Machine-learning estimates, not calculations

MgSc₂S₄(110)/RbDyO₂(101̄4) stack | ML-predicted r²SCAN+rVV10 | interfacial work of separation: 0.83 J m⁻²
Tl(0001)/SrAs(101̄0) stack | ML-predicted r²SCAN+rVV10 (remark: this method failed a lab check: work of separation) | interfacial work of separation: 0.92 J m⁻²
Pm-3m ErMg(111) on I4/mmm NbGa3(101) | ML-predicted r²SCAN+rVV10 | interfacial work of separation: 2.99 J m⁻²
ZrTe₅(010)/ThO₂(111) stack | ML-predicted r²SCAN+rVV10 (remark: this method failed a lab check: work of separation) | interfacial work of separation: 0.34 J m⁻²
Fm-3m Co(100) on Pnnm CrB4(101) | ML-predicted r²SCAN+rVV10 | interfacial work of separation: 4.28 J m⁻²
Sn(100)/As₂S₃(010) stack | ML-predicted r²SCAN+rVV10 (remark: this method failed a lab check: work of separation) | interfacial work of separation: 0.33 J m⁻²
Sb₂S₃(100)/RbCl(110) stack | ML-predicted r²SCAN+rVV10 | interfacial work of separation: 0.24 J m⁻²
TiB₂(101̄2)/FeAl₆(100) stack | ML-predicted r²SCAN+rVV10 | interfacial work of separation: 3.35 J m⁻²
Cu(100)/TiAlN₂(001) [rock salt (100)] stack | ML-predicted r²SCAN+rVV10 | interfacial work of separation: 2.21 J m⁻²
InI(010)/AlN(101̄0) stack | ML-predicted r²SCAN+rVV10 | interfacial work of separation: 0.95 J m⁻²
Mo₂C(010)/LaZn(111) stack | ML-predicted r²SCAN+rVV10 | interfacial work of separation: 3.42 J m⁻²
TaMoN(001)/TaB(111) stack | ML-predicted r²SCAN+rVV10 | interfacial work of separation: 2.86 J m⁻²
Pt(001)/rock salt-structured LiCl(110) stack | ML-predicted r²SCAN+rVV10 (remark: this method failed a lab check: a work of adhesion's change between two substrates) | interfacial work of separation: 0.71 J m⁻²
PtSi(100)/RhTe(101̄1) stack | ML-predicted r²SCAN+rVV10 | interfacial work of separation: 2.45 J m⁻²
Be(0001)/Sr-terminated orthorhombic perovskite-structured SrSnO₃(010) stack | ML-predicted r²SCAN+rVV10 (remark: this method failed a lab check: a work of adhesion's change between two substrates) | interfacial work of separation: 0.99 J m⁻²
Pt₃Ge(211)/bcc W(110) stack | ML-predicted r²SCAN+rVV10 | interfacial work of separation: 4.85 J m⁻²
TiH₂(101)/InNbO₄(010) stack | ML-predicted r²SCAN+rVV10 (remark: this method failed a lab check: work of separation) | interfacial work of separation: 1.58 J m⁻²
Pt₂Si(112)/Ba₃In₂O₆(001) stack | ML-predicted r²SCAN+rVV10 (remark: this method failed a lab check: work of separation) | interfacial work of separation: 1.35 J m⁻²
LaGa₂(101̄1)/Hf(0001) stack | ML-predicted r²SCAN+rVV10 | interfacial work of separation: 2.83 J m⁻²
Ag₂SO₄(011)/NaI(110) stack | ML-predicted r²SCAN+rVV10 | interfacial work of separation: 0.71 J m⁻²
R-3m Sb(0001) on R-3 CaPdF6(01-12) | ML-predicted r²SCAN+rVV10 (remark: this method failed a lab check: work of separation) | interfacial work of separation: 0.73 J m⁻²
LuPd(110)/Nb₄AlC₃(0001) stack | ML-predicted r²SCAN+rVV10 | interfacial work of separation: 3.37 J m⁻²
V₃Si(110)/LaSb(100) stack | ML-predicted r²SCAN+rVV10 | interfacial work of separation: 2.28 J m⁻²
CuAl(001)/ThO₂(111) stack | ML-predicted r²SCAN+rVV10 (remark: this method failed a lab check: work of separation) | interfacial work of separation: 1.2 J m⁻²
tetragonal MoO₂(001)/MoGe₂(101) stack | ML-predicted r²SCAN+rVV10 | interfacial work of separation: 2.25 J m⁻²
P63/mmc Mg(0001) on Pm-3m FeNi3(111) | ML-predicted r²SCAN+rVV10 | interfacial work of separation: 2.73 J m⁻²
Ta(110)/Ti₃AlN(110) stack | ML-predicted r²SCAN+rVV10 | interfacial work of separation: 4.43 J m⁻²
LaMg₂(100)/NaI(110) stack | ML-predicted r²SCAN+rVV10 (remark: this method failed a lab check: work of separation) | interfacial work of separation: 0.52 J m⁻²
R32 Ni3S2(10-11) on P63mc BeO(10-10) | ML-predicted r²SCAN+rVV10 (remark: this method failed a lab check: work of separation) | interfacial work of separation: 0.54 J m⁻²
Ta₂Se(001)/LaOBr(001) stack | ML-predicted r²SCAN+rVV10 (remark: this method failed a lab check: work of separation) | interfacial work of separation: 0.26 J m⁻²
FeAl₆(001)/NiSb₂(010) stack | ML-predicted r²SCAN+rVV10 | interfacial work of separation: 1.78 J m⁻²
Ni₃Si(100)/ScAs(100) stack | ML-predicted r²SCAN+rVV10 | interfacial work of separation: 3.07 J m⁻²